At the ML-r2SCAN+rVV10 level, non-crystalline Si–Y–Ca–O–N (30.2 at.% Si, 6.1 at.% Y, 4.5 at.% Ca, 29.6 at.% O and 29.6 at.% N) (remark: a learned potential made the glass) shows a mass density ρm of 3.24 g cm⁻³.
At the ML-r2SCAN and r2SCAN+rVV10 level, Ca4As2Se (I-42d, No. 122) shows an ε(0) of 17.6.
According to ML-r2SCAN+U, LiCoO2 (Pna21, No. 33) has an estimated band gap Eg of 1.55 eV.
According to ML-HSE06 hybrid DFT, a V(Br) center in Sc2IBr2 (C2/m, No. 12) (remark: further charges may be stable) has a transition level ε(0/-) measured from the VBM of 1.25 eV.
According to ML-r2SCAN meta-GGA, Au3Ag3Zn2 (Cmcm, No. 63) has an estimated band gap Eg of 0.00 eV.
According to ML-r2SCAN meta-GGA, largely disordered Al3Pt on amorphous ZrO2 (remark: a learned potential made the glass) has an unrelaxed Wad of 2.54 J/m2.
According to ML-r2SCAN meta-GGA, non-crystalline Si–Y–O (18.8 at.% Si, 17.4 at.% Y and 63.8 at.% O) (remark: a learned potential made the glass) has a form. energy of -3.35 eV per atom.
According to ML-r2SCAN+D3, non-crystalline GeSeS (atomic ratio Ge:Se:S = 24:59:17) (remark: a learned potential made the glass) has a form. energy of -0.14 eV per atom.
At the ML-r2SCAN+rVV10 with HSE06 band edges level, monolayer Sb2Te3 on CoSi2(111) (remark: this method failed a lab check) shows a ΦBn of -0.03 eV.
According to ML-r2SCAN meta-GGA, the silica–Ga3Zr interface (remark: a learned potential made the glass) has an unrelaxed Wad of 0.25 J/m2.
At the ML-r2SCAN+rVV10 level, CsAs4Zn6Br (P6/mmm) (remark: without LO-TO splitting) shows a highest phonon wavenumber at q = 0 (without LO–TO splitting) of 263 cm-1.
At the ML-r2SCAN meta-GGA level, La2MgZn2 (Cmmm, No. 65) shows a formation energy from the elements of -0.27 eV per atom.
According to ML-r2SCAN+rVV10 with HSE06 band edges, the monolayer palladium diselenide/antimony(01-12) interface (remark: this method failed a lab check) has a ΦBn of 0.74 eV.
At the ML-r2SCAN meta-GGA level, MgSiF6 (R-3) (at 300 K) shows a monoisotopic lattice thermal conductivity of 8.1 W m-1 K-1.
At the ML-r2SCAN+rVV10 level, Rb2MgZnAs2 (Ibam, No. 72) shows a formation energy from the elements of -0.71 eV per atom.
According to ML-r2SCAN+rVV10, C33H34BLiN2O6 (P1, No. 1) has a shear modulus of 5.0 GPa.
According to ML-r2SCAN meta-GGA, Na3Zn7TlSn6Sb10 (R3c, No. 161) (temperature: 300) has an isotopically pure average lattice thermal conductivity at 300 K (r2SCAN, BTE) of 0.44 W m-1 K-1.
At the ML-HSE06 hybrid DFT level, Sc2SiSe (R-3m, No. 166) shows a formation energy from the elements of -1.31 eV per atom.
At the ML-r2SCAN with HSE06 band edges level, interstitial As in RaGa2As2O7 (R32) (in the growth that favours it most) (remark: further charges may be stable) shows a formation energy with the Fermi level at midgap of 3.27 eV.
According to ML-r2SCAN meta-GGA, Co10Cu2Au18Be10Al5 (Cmcm, No. 63) has a shear modulus of 52 GPa.
At the ML-HSE06 hybrid DFT level, La on Ba's site in BaB2Se4 (Cccm) (remark: further charges may be stable) shows a transition level ε(+/0) measured from the VBM of 2.25 eV.
According to ML-r2SCAN+rVV10 with HSE06 band edges, P4/nmm BaHfN2(001) on Pca21 Bi2MoO6(100) has a valence band offset of BaHfN2 with respect to Bi2MoO6 of 2.16 eV.
According to ML-r2SCAN meta-GGA, a (100)-oriented surface of Sr2HfTiO6 (Fm-3m, No. 225) has an ionization potential of 4.83 eV.
According to ML-r2SCANh, Hg2WO5 (P1, No. 1) has a high-frequency relative permittivity of 4.08.